# Surrogate-model predictions for possibly hypothetical materials

Calculations on triclinic CaSb2H4F16 in P-1 with ML-r²SCAN+rVV10 yield a CB1–CB2 separation of 0.98 eV.